Task: estimate the ML-r2SCAN+U result for Sr$_2$MnZrO$_6$ (Fm$\bar{3}$m).
Answer: Θ$_D$ 644 K

Q: What does ML-DFT-r2SCAN give for BeIr$_2$O$_6$ (P321)?
A: The Θ$_D$ is 578 K.

Task: estimate the ML-r2SCAN+U result for Ru$_3$V$_3$Sn$_2$O$_{16}$ (P1).
Answer: Θ$_D$ 597 K

Q: What does ML-DFT-r2SCAN give for Zn$_2$AlAsS$_2$ (Pnma)?
A: The Θ$_D$ is 366 K.